# Values estimated by a neural network for possibly hypothetical materials (not first-principles results)

We ran ML-HSE06 + spin-orbit coupling on Al0.6875Ga0.3125N/Cd0.0625Zn0.9375O on Al0.375Ga0.625N(10−10) (remark: this method failed a lab check) and found that its electron barrier from the first layer into the second is -1.3 eV.

When Nb2RuPdSn2 in I-42d (for T = 300 K) is calculated with ML-r²SCAN, the isotopically pure lattice thermal conductivity is 12 W/(m K).